Output of a DFT surrogate:

| formula | symmetry | functional | second-order elastic constant C12 [GPa] |
|---|---|---|---|
| Ca2 Pt2 Ti1 | C2/c, monoclinic | ML-DFT (r2SCAN) | 62 |
| C₆H₅Li₂NaO₇ | P1̄, triclinic | ML-r²SCAN+rVV10 | 23 |
| Be1 K2 Po1 S1 | I4̄2m, tetragonal | ML-r²SCAN+rVV10 | 15 |
| Ge6 Ni3 Pr4 Zn3 | C2/m, monoclinic | ML-DFT (r2SCAN) | 60 |
| Cu1 Si1 Te4 Tl2 | I4̄, tetragonal | ML-r²SCAN+rVV10 | 23 |
| CsZnPO4 | P21 | ML-DFT (r2SCAN) | 29 |
| Ir1 Mn6 O12 | R3̄, rhombohedral | ML-DFT (r2SCAN) | 134 |
| Ge1 Mg1 Mn1 | P4/nmm, tetragonal | ML-DFT (r2SCAN) | 27 |
| Cu2 Mg8 Pd1 | I4/mmm, tetragonal | ML-DFT (r2SCAN) | 32 |
| As1 In1 Sb1 Te2 Y3 | R3m, rhombohedral | ML-DFT (r2SCAN) | 29 |
| PaBe2Al5C6 | P3 | ML-DFT (r2SCAN) | 95 |
| C1 Hf2 In2 | R3̄m, rhombohedral | ML-r²SCAN+rVV10 | 61 |
| Zr3Fe2Rh | P4/mmm | ML-DFT (r2SCAN) | 92 |
| Ru2 Si1 Zn1 | Cmcm, orthorhombic | ML-DFT (r2SCAN) | 155 |
| As3 P2 Sb1 Sc6 | C2/m, monoclinic | ML-r²SCAN+rVV10 | 40 |
| As2 Mg1 Sr2 | Cmc2₁, orthorhombic | ML-r²SCAN+rVV10 | 29 |
| Ni1 S4 V2 | P3̄m1, trigonal | ML-r²SCAN+rVV10 | 40 |
| P1 Pt2 Rh1 | Cmcm, orthorhombic | ML-DFT (r2SCAN) | 204 |
| As1 Ho1 Nb3 P2 Te1 | R3, rhombohedral | ML-DFT (r2SCAN) | 78 |
| Al1 B1 Ba1 O4 | C2, monoclinic | ML-DFT (r2SCAN) | 55 |
| H6 O6 P2 S1 V1 | Cmc2₁, orthorhombic | ML-r²SCAN+U+rVV10 | 21 |
| Au1 Ca2 Mg1 Ni1 O8 Tm1 | Fm3̄m, cubic | ML-r²SCAN+U | 91 |
| Cu1 Li1 Mg1 Sn1 | F4̄3m, cubic | ML-DFT (r2SCAN) | 53 |
| Au1 Cu1 P2 | Amm2, orthorhombic | ML-DFT (r2SCAN) | 47 |